Output of a DFT surrogate (not first-principles results)

compound & space group & method & reflectance (633 nm) [%] \\
\hline
Sr3Pd2Sb3 & C2/m & ML-DFT (r2SCAN) & 41.5 \\
BaCu5Pd7 & Imm2 & ML-DFT (r2SCAN) & 55.9 \\
Te₆Mo₅W₆ & #132 & ML-r²SCAN+rVV10 & 48.8 \\
InTaTe₅ & #63 & ML-r²SCAN+rVV10 & 42.8 \\
GaIn₄Mg₃Pd₂ & #115 & ML-DFT (r2SCAN) & 74.7 \\
In₆Ca₂Sb & #146 & ML-DFT (r2SCAN) & 73.6 \\
Ir₆Ti₃Zr₉La₉C₉N & #156 & ML-DFT (r2SCAN) & 47.9 \\
AuFe₄Mo & #216 & ML-DFT (r2SCAN) & 58.3 \\
In₄Au₂Y₃ & #12 & ML-DFT (r2SCAN) & 54.2 \\
Sb₂Mg₅Zn₄ & #12 & ML-DFT (r2SCAN) & 61.5 \\
Zn₁₆IrZr₂ & #160 & ML-DFT (r2SCAN) & 53.9 \\
SrIr & P63/mmc & ML-DFT (r2SCAN) & 38.1 \\
ScRhIrGa & Pmmm & ML-DFT (r2SCAN) & 54.2 \\
In₂CuCr₄Ni & #123 & ML-DFT (r2SCAN) & 47.8 \\
Y2Pt3AgAs4 & P-4m2 & ML-DFT (r2SCAN) & 47.1 \\
Sr2Al7Ga9Co6 & Pnnn & ML-DFT (r2SCAN) & 50.5 \\
Sc2Ru2Al & Immm & ML-DFT (r2SCAN) & 54.4 \\
Ag₂Zn₄O & #166 & ML-DFT (r2SCAN) & 66.0 \\
ordered Mg₀.₆₂₅Hg₀.₃₇₅ & #189 & ML-DFT (r2SCAN) & 79.8 \\
Sr3Ni5Ag7Ir14Pd10 & P1 & ML-DFT (r2SCAN) & 64.6 \\
Ir₂Ag₆In₇Sc₂Ca₄ & #12 & ML-DFT (r2SCAN) & 61.6 \\
AuRhPtMg₃Ho₃ & #174 & ML-DFT (r2SCAN) & 59.2 \\
Gd2Pt7 & R-3m & ML-DFT (r2SCAN) & 61.3 \\
Mn₃Ni₂Tm & #191 & ML-DFT (r2SCAN) & 53.9 \\
ordered Ta₂Ge₀.₅Si₀.₅ & #124 & ML-DFT (r2SCAN) & 52.2 \\
Ni₅PdSi & #123 & ML-DFT (r2SCAN) & 64.3 \\
Sn₂Fe₆Si & #189 & ML-DFT (r2SCAN) & 60.6 \\
Au₂Pd₈Ir₅Ni₅ & #146 & ML-DFT (r2SCAN) & 72.4 \\
AlZn₂NiLa & #44 & ML-DFT (r2SCAN) & 57.1 \\
Nb₉Ta₈Hf₃Sr₄ & #123 & ML-DFT (r2SCAN) & 53.2 \\
Ga₂RhIrSr & #119 & ML-DFT (r2SCAN) & 55.4 \\
In₂PdMgSr & #119 & ML-DFT (r2SCAN) & 68.0 \\